Estimated by a model fitted to DFT

Compound	System	Theory	Charge-conserving binding energy for W_Hf(-1) + Co_i(-1) → W_Hf–Co_i(-2) [eV]
monoclinic HfO2	nearest-neighbour configuration of the W_Hf substitutional defect and an extra Co atom between lattice sites	surrogate HSE06	0.79